# Estimates from a network trained on simulations for real and hypothetical materials (not calculations)

Calculations on lead incorporated on the bismuth sublattice (Pb(Bi)) in Rb2Bi2Se3O9F2 (Cm) (at the defect's most favorable μ limit) with ML-r2SCAN with HSE06 band edges (remark: further charges may be stable) yield a defect formation energy with EF halfway between the VBM and CBM of -0.40 eV.